These calculated values have been blurred a little, so none is exact

approximate HSE06 predicts that the Zn–Li complex ($\mathrm{Zn_{Ga}}$–$\mathrm{Li_{Ga}}$) in wurtzite GaN (P6$_{3}$mc) has a binding energy (positive if they attract) (Li_Ga(-1) + Zn_Ga(-1) → Li_Ga–Zn_Ga(-2)) of -0.09 eV.
approximate HSE06 gives the H–Nb complex ($\mathrm{H_{i}}$–$\mathrm{Nb_{Hf}}$) in m-HfO$_{2}$ a binding energy (positive if they attract) (Nb_Hf(0) + H_i(-1) → Nb_Hf–H_i(-1)) of 0.23 eV.
approximate HSE06 predicts that the vacancy–Li complex ($\mathrm{V_{Ga}}$–$\mathrm{Li_{Zn}}$) in monoclinic ZnGaInO$_{4}$ (P2/m) (atomically ordered alloy) (remark: the host may rearrange around Li_Zn–v_Ga(+1); Li_Zn–v_Ga can rearrange into a lower defect; the host may rearrange around v_Ga(0); v_Ga can rearrange into a lower defect) has a binding energy (positive if they attract) (Li_Zn(+1) + v_Ga(0) → Li_Zn–v_Ga(+1)) of 2.58 eV.
approximate HSE06 gives the Sr–Mg complex ($\mathrm{Sr_{Zr}}$–$\mathrm{Mg_{Zr}}$) in baddeleyite (ZrO$_{2}$) a binding energy (positive if they attract) (Fermi level at mid-gap) of -0.45 eV.
approximate HSE06 predicts that the H–vacancy complex ($\mathrm{H_{i}}$–$\mathrm{V_{O}}$) in sinoite (Si$_{2}$N$_{2}$O) (remark: the atom fills the vacancy) has a binding energy (positive if they attract) (between neutral defects) of 1.3 eV.
approximate HSE06 gives the H–Hf complex ($\mathrm{H_{i}}$–$\mathrm{Hf_{In}}$) in c-In$_{2}$O$_{3}$ a binding energy (positive if they attract) (Fermi level at the host's own trapped hole's level) of -0.37 eV.
approximate HSE06 gives the F–F complex ($\mathrm{F_{i}}$–$\mathrm{F_{i}}$) in zinc-blende Si$_{0.5}$Ge$_{0.5}$ (atomically ordered alloy) (remark: F_i–F_i(0) can rearrange into a lower defect; F_i can rearrange into a lower defect) a binding energy (positive if they attract) (Fermi level at mid-gap) of 0.82 eV.
approximate HSE06 predicts that B on Si's site next to C on Si's site in α-quartz SiO2 (P3221) has a binding energy (positive if they attract) (B_Si(-1) + C_Si(0) → B_Si–C_Si(-1)) of -0.26 eV.
approximate HSE06 gives the Ti–Al complex ($\mathrm{Ti_{Hf}}$–$\mathrm{Al_{Zr}}$) in monoclinic ordered Hf$_{0.5}$Zr$_{0.5}$O$_{2}$ (Pc) (atomically ordered alloy) a binding energy (positive if they attract) (Fermi level at mid-gap) of 0.48 eV.
approximate HSE06 predicts that the Zn–Fe complex ($\mathrm{Zn_{Ga}}$–$\mathrm{Fe_{Ga}}$) in monoclinic Ga$_{2}$O$_{3}$ has a binding energy (positive if they attract) (Fe_Ga(0) + Zn_Ga(-1) → Fe_Ga–Zn_Ga(-1)) of -0.13 eV.
approximate HSE06 gives Cl on C's site next to N on C's site in 4H-SiC (P63mc) a binding energy (positive if they attract) (between neutral defects) of 0.62 eV.
approximate HSE06 gives the Sn–S complex ($\mathrm{Sn_{In}}$–$\mathrm{S_{P}}$) in zinc-blende InP a binding energy (positive if they attract) (Fermi level at the conduction band's bottom) of -0.31 eV.
approximate HSE06 gives Zr on La's site next to interstitial O in hexagonal La2O3 (P-3m1) a binding energy (positive if they attract) (Fermi level at mid-gap) of 1.07 eV.
approximate HSE06 gives the vacancy–Si complex ($\mathrm{V_{N}}$–$\mathrm{Si_{N}}$) in beta-Si$_{3}$N$_{4}$ a binding energy (positive if they attract) (Si_N(+1) + v_N(0) → Si_N–v_N(+1)) of 1.45 eV.
approximate HSE06 gives the vacancy–vacancy complex ($\mathrm{V_{Ge}}$–$\mathrm{V_{Ge}}$) in diamond-cubic Ge a binding energy (positive if they attract) (v_Ge(-2) + v_Ge(-1) → v_Ge–v_Ge(-3)) of 0.97 eV.
approximate HSE06 gives the Sb–Sb complex ($\mathrm{Sb_{Ge}}$–$\mathrm{Sb_{Ge}}$) in rutile GeO$_{2}$ a binding energy (positive if they attract) (Sb_Ge(+1) + Sb_Ge(+1) → Sb_Ge–Sb_Ge(+2)) of -0.17 eV.
approximate HSE06 predicts that Al on Mg's site next to Li on Mg's site in MgO (Fm-3m) has a binding energy (positive if they attract) (Al_Mg(+1) + Li_Mg(0) → Al_Mg–Li_Mg(+1)) of 0.15 eV.
approximate HSE06 gives the Cu–C complex ($\mathrm{Cu_{i}}$–$\mathrm{C_{O}}$) in corundum (Al$_{2}$O$_{3}$) (remark: C_O–Cu_i(+8) may not be converged; C_O(+6) may not be converged; a level of C_O–Cu_i may be missing) a binding energy (positive if they attract) (C_O(+6) + Cu_i(+2) → C_O–Cu_i(+8)) of -2.98 eV.
approximate HSE06 gives the Ni–C complex ($\mathrm{Ni_{i}}$–$\mathrm{C_{Si}}$) in diamond cubic Si a binding energy (positive if they attract) (between neutral defects) of 0.41 eV.
approximate HSE06 predicts that the Li–Li complex ($\mathrm{Li_{Zn}}$–$\mathrm{Li_{Zn}}$) in zinc-blende ZnSe (F$\bar{4}$3m) has a binding energy (positive if they attract) (Fermi level at the valence band's top) of 0.93 eV.
approximate HSE06 gives the vacancy–Ta complex ($\mathrm{V_{W}}$–$\mathrm{Ta_{W}}$) in 2H-WS$_{2}$ (P6$_{3}$/mmc) a binding energy (positive if they attract) (Ta_W(-1) + v_W(0) → Ta_W–v_W(-1)) of 0.45 eV.
approximate HSE06 predicts that Li on Al's site next to Ti on Al's site in wurtzite AlN (P63mc) has a binding energy (positive if they attract) (Li_Al(-2) + Ti_Al(0) → Li_Al–Ti_Al(-2)) of 0.57 eV.
approximate HSE06 gives the P–La complex ($\mathrm{P_{Si}}$–$\mathrm{La_{Zr}}$) in zircon (ZrSiO$_{4}$) a binding energy (positive if they attract) (La_Zr(-1) + P_Si(+1) → La_Zr–P_Si(0)) of 0.32 eV.
approximate HSE06 gives Cl on O's site next to a vacancy of Zn in wurtzite ZnO (P63mc) a binding energy (positive if they attract) (Cl_O(+1) + v_Zn(0) → Cl_O–v_Zn(+1)) of 1.69 eV.